ML-r2SCAN+rVV10 gives C2H6RuO6P2 (P-1) an elastic constant C11 of 57 GPa.

ML-r2SCAN and HSE06 predicts that AlIn2Ag5F14 (I-4) has an elastic constant C11 of 95 GPa.

ML-r²SCAN predicts that MgHf2Zr6 (P-6m2) has an elastic constant C11 of 155 GPa.

ML-r²SCAN predicts that Sc4Ru2PdCu (Fmm2) has an elastic constant C11 of 199 GPa.

ML-r2SCAN+rVV10 gives La2YScSb4 (P2/m) an elastic constant C11 of 105 GPa.

ML-r2SCAN+U predicts that MnCr2NbO8 (Cmmm) has an elastic constant C11 of 501 GPa.

ML-r²SCAN predicts that Ba4HfInAl5 (P-6m2) has an elastic constant C11 of 70 GPa.

ML-r2SCAN+U predicts that Tm3Al2CrO9 (P-3m1) has an elastic constant C11 of 403 GPa.

ML-r²SCAN predicts that Hf2AsN2 (P-3m1) has an elastic constant C11 of 262 GPa.

ML-r²SCAN predicts that ZrIr (P63/mmc) has an elastic constant C11 of 273 GPa.

ML-r²SCAN gives Hf5Ti3Mn2Pd3Pt15 (P4/mbm) an elastic constant C11 of 303 GPa.

ML-r²SCAN predicts that Ca2Ba2InSi (P4mm) has an elastic constant C11 of 45 GPa.

ML-r²SCAN gives MgPdAgMn (F-43m) an elastic constant C11 of 121 GPa.

ML-r²SCAN predicts that Pr2Mo2C3 (P2_1/c) has an elastic constant C11 of 250 GPa.

ML-r²SCAN gives MgCa3OsCo6 (R-3c) an elastic constant C11 of 134 GPa.

ML-r²SCAN predicts that Ba2IrAg3 (Cm) has an elastic constant C11 of 65 GPa.

ML-r²SCAN gives Ti4Fe3Ir (P4/mmm) an elastic constant C11 of 260 GPa.

ML-r2SCAN+rVV10 gives Y4BiSb2Se (P2/m) an elastic constant C11 of 122 GPa.

ML-r²SCAN predicts that Zr4Ru7Sb6 (Im-3m) has an elastic constant C11 of 298 GPa.

ML-r²SCAN predicts that Ga2Fe2Ni11Pt2 (P4/mmm) has an elastic constant C11 of 296 GPa.

ML-r²SCAN gives RbEuPS4 (I4_1/acd) an elastic constant C11 of 40 GPa.

ML-r²SCAN gives PtSn2 (Fm-3m) an elastic constant C11 of 145 GPa.

ML-r²SCAN gives TaV2Pt (Ama2) an elastic constant C11 of 411 GPa.

ML-r²SCAN predicts that Ca3Lu4Co6C8 (P2/m) has an elastic constant C11 of 220 GPa.

ML-r²SCAN predicts that Sc4Se4S (I4/m) has an elastic constant C11 of 149 GPa.

ML-r²SCAN gives Ge2LaNi4Cd2 (Cc) an elastic constant C11 of 164 GPa.

ML-r²SCAN predicts that Y5Sc5Sn6 (Amm2) has an elastic constant C11 of 146 GPa.

ML-r²SCAN predicts that Mg3Al6Fe8Cu4 (R3m) has an elastic constant C11 of 222 GPa.

ML-r²SCAN predicts that strontium sulphate (P2_1/c) has an elastic constant C11 of 114 GPa.

ML-r²SCAN predicts that Y5Pd4Pt (Pmm2) has an elastic constant C11 of 123 GPa.

ML-r2SCAN+rVV10 gives Ba2MnScSe5 (Cmc2_1) an elastic constant C11 of 83 GPa.

ML-r²SCAN predicts that yavapaiite-type SrGe(PO4)2 (C2/m) has an elastic constant C11 of 162 GPa.